Predictions of a model fitted to DFT for known or invented materials:

* GaN channel with an amorphous P$_2$O$_3$ dielectric: ML-r2SCAN with hybrid band edges (remark: a learned potential made the glass; this method failed a lab check) conduction-edge offset (P$_2$O$_3$ minus GaN) 4.64 eV
* InP channel with an amorphous BaO dielectric: ML-r2SCAN with hybrid band edges (remark: a learned potential made the glass; this method failed a lab check) conduction-edge offset (BaO minus InP) 1.54 eV
* Ge channel with an amorphous Al$_{0.6}$Si$_{0.4}$O$_{1.7}$ dielectric: ML-r2SCAN with hybrid band edges, after melting in r2SCAN (remark: this method failed a lab check) conduction-edge offset (Al$_{0.6}$Si$_{0.4}$O$_{1.7}$ minus Ge) 3.66 eV
* amorphous Zr0.6Si0.4O2 on 3C-SiC: ML-r2SCAN with hybrid band edges (remark: a learned potential made the glass; this method failed a lab check) conduction-edge offset (Zr$_{0.6}$Si$_{0.4}$O$_2$ minus 3C-SiC) 2.41 eV
* GaN channel with an amorphous Ga$_{0.5}$Si$_{0.5}$O$_{1.07}$N$_{0.46}$ dielectric: ML-r2SCAN with hybrid band edges (remark: a learned potential made the glass; this method failed a lab check) conduction-edge offset (Ga$_{0.5}$Si$_{0.5}$O$_{1.07}$N$_{0.46}$ minus GaN) 1.72 eV
* 4H-SiC channel with an amorphous Ga$_{0.5}$Si$_{0.5}$O$_{1.07}$N$_{0.46}$ dielectric: ML-r2SCAN with hybrid band edges (remark: a learned potential made the glass; this method failed a lab check) conduction-edge offset (Ga$_{0.5}$Si$_{0.5}$O$_{1.07}$N$_{0.46}$ minus 4H-SiC) 0.42 eV
* single-layer MoS$_2$ channel with an amorphous Nd$_{0.6}$La$_{0.4}$O$_{1.29}$N$_{0.14}$ dielectric: ML-r2SCAN with hybrid band edges (remark: a learned potential made the glass; this method failed a lab check; 4f levels left out) conduction-edge offset (Nd$_{0.6}$La$_{0.4}$O$_{1.29}$N$_{0.14}$ minus MoS$_2$) 2.93 eV
* GaN channel with an amorphous Ga$_{0.6}$Zr$_{0.4}$Se$_{1.7}$ dielectric: ML-r2SCAN with hybrid band edges (remark: a learned potential made the glass; this method failed a lab check) conduction-edge offset (Ga$_{0.6}$Zr$_{0.4}$Se$_{1.7}$ minus GaN) 0.92 eV
* SiGe$_3$ channel with an amorphous Y$_{0.8}$P$_{0.2}$O$_{1.7}$ dielectric: ML-r2SCAN with hybrid band edges (remark: a learned potential made the glass; this method failed a lab check) conduction-edge offset (Y$_{0.8}$P$_{0.2}$O$_{1.7}$ minus SiGe$_3$) 2.80 eV
* single-layer WS$_2$ channel with an amorphous BP$_{0.39}$O$_{0.91}$ dielectric: ML-r2SCAN with hybrid band edges (remark: a learned potential made the glass; this method failed a lab check) conduction-edge offset (B$_1$O$_{0.91}$P$_{0.39}$ minus WS$_2$) 2.23 eV
* amorphous Si0.6Zn0.4O1.6 on GaN: ML-r2SCAN with hybrid band edges (remark: a learned potential made the glass; this method failed a lab check) conduction-edge offset (Si$_{0.6}$Zn$_{0.4}$O$_{1.6}$ minus GaN) 2.30 eV
* amorphous Ge0.7Si0.3O1.71N0.19 on 4H-SiC: ML-r2SCAN with hybrid band edges (remark: a learned potential made the glass; this method failed a lab check) conduction-edge offset (Ge$_{0.7}$Si$_{0.3}$O$_{1.71}$N$_{0.19}$ minus 4H-SiC) 0.56 eV
* GaN channel with an amorphous Al$_{0.6}$Ho$_{0.4}$O$_{1.09}$N$_{0.27}$ dielectric: ML-r2SCAN with hybrid band edges (remark: a learned potential made the glass; this method failed a lab check; 4f levels left out) conduction-edge offset (Al$_{0.6}$Ho$_{0.4}$O$_{1.09}$N$_{0.27}$ minus GaN) 1.66 eV
* Si channel with an amorphous La$_{0.7}$Ti$_{0.3}$O$_{1.65}$ dielectric: ML-r2SCAN with hybrid band edges (remark: a learned potential made the glass; this method failed a lab check) conduction-edge offset (La$_{0.7}$Ti$_{0.3}$O$_{1.65}$ minus Si) 1.70 eV
* amorphous Mg2O3 on 3C-SiC: ML-r2SCAN with hybrid band edges (remark: a learned potential made the glass; this method failed a lab check) conduction-edge offset (Mg$_2$O$_3$ minus 3C-SiC) 2.79 eV
* single-layer WS$_2$ channel with an amorphous Be$_2$Y$_2$O$_5$ dielectric: ML-r2SCAN with hybrid band edges (remark: a learned potential made the glass; this method failed a lab check) conduction-edge offset (Be$_2$Y$_2$O$_5$ minus WS$_2$) 3.30 eV
* amorphous Si0.9Ta0.1O1.25Sb0.53 on 4H-SiC: ML-r2SCAN with hybrid band edges (remark: a learned potential made the glass; this method failed a lab check) conduction-edge offset (Si$_{0.9}$Ta$_{0.1}$O$_{1.25}$Sb$_{0.53}$ minus 4H-SiC) 1.36 eV
* GaP channel with an amorphous Zr$_{0.8}$Ca$_{0.2}$O$_{1.8}$ dielectric: ML-r2SCAN with hybrid band edges (remark: a learned potential made the glass; this method failed a lab check) conduction-edge offset (Zr$_{0.8}$Ca$_{0.2}$O$_{1.8}$ minus GaP) 1.14 eV
* single-layer MoSe$_2$ channel with an amorphous Ti$_{0.4}$Hf$_{0.6}$O$_2$ dielectric: ML-r2SCAN with hybrid band edges (remark: a learned potential made the glass; this method failed a lab check) conduction-edge offset (Hf$_{0.6}$Ti$_{0.4}$O$_2$ minus MoSe$_2$) 0.91 eV
* amorphous La0.6Si0.4O1.24N0.31 on GaN: ML-r2SCAN with hybrid band edges (remark: a learned potential made the glass; this method failed a lab check) conduction-edge offset (La$_{0.6}$Si$_{0.4}$O$_{1.24}$N$_{0.31}$ minus GaN) 2.02 eV
* amorphous B2Ba2O5 on In2AsP: ML-r2SCAN with hybrid band edges (remark: a learned potential made the glass; this method failed a lab check) conduction-edge offset (B$_2$Ba$_2$O$_5$ minus In$_2$AsP) 3.08 eV
* 4H-SiC channel with an amorphous Sc$_{0.8}$Nb$_{0.2}$O$_{1.7}$ dielectric: ML-r2SCAN with hybrid band edges (remark: a learned potential made the glass; this method failed a lab check) conduction-edge offset (Sc$_{0.8}$Nb$_{0.2}$O$_{1.7}$ minus 4H-SiC) 0.11 eV
* GaN channel with an amorphous Hf$_{0.6}$Ta$_{0.4}$O$_{2.2}$ dielectric: ML-r2SCAN with hybrid band edges (remark: a learned potential made the glass; this method failed a lab check) conduction-edge offset (Hf$_{0.6}$Ta$_{0.4}$O$_{2.2}$ minus GaN) 1.59 eV
* amorphous Ba2Y2O5 on Ge: ML-r2SCAN with hybrid band edges (remark: a learned potential made the glass; this method failed a lab check) conduction-edge offset (Ba$_2$Y$_2$O$_5$ minus Ge) 2.13 eV